Machine-learning estimates, not calculations

Crystal & Symmetry & System & Method & Remark & Result \\
\hline
HfO2 & No. 29 & Cu–Cu defect pair (Cu_{i}–Cu_{i}) & surrogate hybrid DFT (HSE06) & shallow levels aren't counted & ε(0/2+) − Ev 4.62 eV \\
zircon-type O4SiZr & - & Cu–C defect pair (Cu_{Si}–C_{O}) & surrogate hybrid DFT (HSE06) & - & binding energy Eb ((C_{O}–Cu_{Si})^- formed from C_{O}^+ + Cu_{Si}^2-, positive if bound) 3.51 eV \\